Surrogate-model predictions

{"compound": "Hf₃AlN(021) [Cmcm]/ThIr₅(101̄0) [P6/mmm] junction", "method": "estimated r2SCAN+rVV10", "work of separation [J/m²]": 5.57}